# A fitted model's guesses for real and hypothetical materials (not simulated directly)

Q: What does ML-DFT (r2SCAN) give for an amorphous SiO₂/HfO₂ gate stack with 75% Nd–25% W oxide dipole layer (remark: a learned potential made the glass; this method failed a lab check; the HfO2 is largely crystalline)?
A: The threshold voltage shift is -0.43 V.

Q: What does ML-DFT (r2SCAN) give for an amorphous SiO₂/HfO₂ gate stack with 50% In–50% W oxide dipole layer (remark: a learned potential made the glass; this method failed a lab check; the HfO2 is largely crystalline)?
A: The threshold voltage shift is -0.20 V.

Task: estimate the ML-DFT (r2SCAN) result for an amorphous SiO₂/HfO₂ gate stack with 75% Al–25% Po oxide dipole layer (remark: a learned potential made the glass; this method failed a lab check; the HfO2 is largely crystalline).
Answer: threshold voltage shift -0.40 V

Task: estimate the ML-DFT (r2SCAN) result for an amorphous SiO₂/HfO₂ gate stack with 75% Ca–25% Bi oxide dipole layer (remark: a learned potential made the glass; this method failed a lab check; the HfO2 is largely crystalline).
Answer: threshold voltage shift -0.92 V